Properties predicted by machine learning for possibly hypothetical materials (not simulated directly):

non-crystalline ZrNbYGeO$_x$ (Zr:Nb:Y:Ge = 46:35:13:6) by ML-r²SCAN+rVV10 (remark: a learned potential made the glass) -> density (d) 5.13 g/cm³
β-Ga$_{1.75}$Al$_{0.25}$O$_3$/β-Ga$_2$O$_3$ on β-Al$_{0.5}$In$_{0.5}$GaO$_3$(001) by an ML model of a dielectric-dependent hybrid + spin-orbit coupling (remark: this method failed a lab check) -> band offset CBM(β-Ga$_2$O$_3$) − CBM(β-Al$_{0.25}$Ga$_{1.75}$O$_3$) -0.18 eV